Values estimated by a neural network for known or invented materials (not simulated directly)

When CaF₂(111) covered by RbSmO₂(10-14), lattice match 2 is calculated with ML-r2SCAN+rVV10 with HSE06 band edges (remark: 4f levels left out), the valence band offset (RbSmO₂ relative to CaF₂) is 3.93 eV.
We ran ML-r2SCAN+U+rVV10 on W₇PoO₂₄ (#2) and found that its electron effective mass is 0.56 m₀.
When the Ta(110)/h-BN monolayer contact is calculated with ML-r2SCAN+rVV10 with HSE06 band edges (remark: this method failed a lab check), the ΦBn is 3.16 eV.
We ran ML-r2SCAN on pyrite-type zinc disulfide (1 1 0) and found that its surface formation energy is 0.46 J/m2.